## RaMn₂O(AsO₄)₂ in Pnma, no. 62
ML-r2SCAN+U results
shear modulus: 31.4 GPa

## interface of InₓGa₁₋ₓAs (x = 0.8125) with InₓAl₁₋ₓAs (x = 0.375) grown on InP₀.₉₃₇₅Sb₀.₀₆₂₅(001)
ML-HSE06+SOC results
remark: this method failed a lab check
Ev(first layer) - Ev(second layer): 0.30 eV

## C8H6BrNO3 in P-1
ML-r2SCAN+rVV10 results
heat of formation: -0.21 eV atom⁻¹

## SnO(001) (P4/nmm) covered by Cu₂GeS₃(010) (Cc)
ML-r2SCAN+rVV10 with HSE06 band edges results
Ev(film) - Ev(substrate): -0.25 eV